compound; symmetry; case; functional; remark; result
RuWV; P4/nmm; -; ML-r²SCAN; without LO-TO splitting; top optical phonon 289 cm-1
crystalline IrTc/amorphous HfO2; -; -; ML-r²SCAN; a learned potential made the glass; unrelaxed work of separation 2.07 J/m²
MoP/InGaAs2(110) stack; -; -; ML-r²SCAN with HSE06 band edges; this method failed a lab check; electron barrier -0.11 eV
NbSe5; C2/m; (01-1) slab; ML-r²SCAN+rVV10; -; surface energy 0.19 J/m2
bcc Li(100)/orthorhombic Ta3S2(010) junction; -; -; ML-r²SCAN+rVV10; this method failed a lab check; work of separation 1.26 J/m²
Sc2NiGeO6; R3; -; ML-r²SCANh; -; electronic permittivity 4.19
TeAs3; R-3m; (20-25) slab; ML-r²SCAN+rVV10; -; work function 4.58 eV
K2RuTaO6; Cmmm; -; ML-r²SCAN; -; electronic permittivity by r2SCAN 8.3